Si2SeS3 (P2_1, No. 4) by ML-HSE06 → estimated band gap 3.75 eV
NiNbY4 (P2/m, No. 10) by ML-HSE06 → estimated band gap 0.00 eV
LuAl2Ga3B3N9 (P-1, No. 2) by an ML model of an optimally tuned hybrid with spin-orbit coupling → estimated band gap 4.83 eV
Rb2BaCe2S6 (C2/m, No. 12) by ML-HSE06 → estimated band gap 2.49 eV
GaAl3N4 (Pm, No. 6) by ML-PBE0 → estimated band gap 5.72 eV
CsDy4In3Se8 (R-3m) by ML-HSE06 (remark: 4f levels left out) → estimated band gap 1.16 eV
Ga3AlTeSe3 (P3m1, No. 156) by ML-G0W0 with spin-orbit coupling → estimated band gap 1.78 eV
RbMn2SiS2Te3 (P2, No. 3) by ML-HSE06 → estimated band gap 1.56 eV
Ce2CuScS5 (Cmc2_1, No. 36) by ML-HSE06 → estimated band gap 1.18 eV
Sn6Te9Se2S (C2) by ML-HSE06 → estimated band gap 0.35 eV
CsPuSeS (R3m, No. 160) by ML-HSE06 → estimated band gap 1.91 eV
DyAlO3 perovskite by ML-DD-r²SCANH with spin-orbit coupling (remark: 4f levels left out) → estimated band gap 8.84 eV